Neural-network predictions for possibly hypothetical materials (not simulated directly)

Within ML-DFT-r2SCAN, tetragonal Li14MgSi4 in I-42d is found to have a heat of formation of -0.2 eV per atom.